Crystal; Space group; System; Method; Remark; Result
NaAuBr4 (sodium gold bromide); C2/c; -; ML-r2SCAN+rVV10; -; predicted E_gap 1.4 eV
Nb2AlC(0001) (P6_3/mmc) grown on Y2Si2O7(110) (C2/m); -; -; ML-r2SCAN+rVV10; this method failed a lab check; interfacial work of separation 1.6 J/m²
CsSmSiS4; P2_12_12_1; C_S; ML-r2SCAN+rVV10 with HSE06 band edges; "further charges may be stable; 4f levels left out"; (0/1+) donor level above the valence band 1.8 eV
Ag10W3O14; P2; Nb on W's site; ML-DD-RSH-CAM; further charges may be stable; (1-/0) acceptor level above the valence band 1.0 eV
β-Al1.25In0.25Ga0.5O3/β-Sc0.75In0.25LuO3 on β-Al1.5In0.5O3(001); -; -; an ML model of a dielectric-dependent hybrid + SOC; this method failed a lab check; valence band offset ΔEv (positive if lower in β-Sc0.75In0.25LuO3) -0.8 eV
CaZrSe3 (calcium zirconium selenide); R-3; neutral V_Se, selenium-rich environment; ML-r2SCAN+rVV10; -; formation enthalpy 4.2 eV
LaBi(100) (Fm-3m)/Sr3Ti2O7(001) (I4/mmm) stack; -; -; ML-r2SCAN+rVV10 with HSE06 band edges; this method failed a lab check; φBn 0.4 eV
K5InS4 (potassium indium sulfide); Pbca; -; ML-r2SCAN and r2SCAN+rVV10; -; static dielectric constant ε0 7
AuV2Se4 (gold vanadium selenide); Cm; -; ML-r2SCAN+rVV10; -; heat of formation -0.7 eV/atom
intermetallic Sr3Y3Pd4Rh2; P4/mmm; -; ML-r²SCAN; -; intraband plasma frequency 3.9 eV
a-In0.71Zr0.14Sn0.15Ox; -; -; ML-r2SCAN+rVV10; a learned potential made the glass; dens. 6.6 g/cm^3
ScGaO3 (scandium gallium oxide); Pnma; -; ML-HSE; without LO-TO splitting; ω_max(Γ) 699 cm^-1
Mn–Co–Ni–B metallic glass (46 at.% Mn, 19 at.% Co, 13 at.% Ni and 22 at.% B); -; -; ML-r²SCAN; a learned potential made the glass; formation energy per atom -0.1 eV/atom
GaSnSbO6; P4_2nm; -; ML-r²SCAN; -; effective hole mass 1.6 m0
SrAg6Ge2 (strontium silver germanide); P4/mmm; (1 0 0) surface plane; ML-r2SCAN+rVV10; -; surface formation energy 1.1 J/m²
KCu4SbSe4; P21; interstitial Se, in the growth that favours it most; ML-r2SCAN with HSE06 band edges; further charges may be stable; ΔHf (EF = E_VBM + Eg/2) 1.6 eV
Ti8CoPd3; P4/mmm; -; ML-GGA-PBEsol; -; predicted E_gap 0.0 eV
KBiIrO6 (potassium bismuth iridium oxide); P-31m; -; ML-r²SCAN; -; effective hole mass 6 m0
Bi3InSe6; P1; (112) surface, from the bulk band edges; ML-HSE; -; ionization energy 5.7 eV
Cu2Hf2O5 (copper hafnium oxide); Immm; -; ML-HSE; -; predicted E_gap 2.6 eV
Ba6HfTi5Tl9Sn3; P1; -; ML-HSE; -; predicted E_gap 0.0 eV
Ho2InGe2 (holmium indium germanide); P4/mbm; (3 1 0) surface plane; ML-RPBE; -; sulfur adsorption energy calculated with the RPBE functional -2.0 eV
a-La0.56Zr0.34Ba0.1Ox; -; -; ML-r²SCAN; a learned potential made the glass; static k value 24
a-Si0.44Y0.38La0.18Ox; -; -; ML-r²SCAN; a learned potential made the glass; formation energy per atom -3.4 eV/atom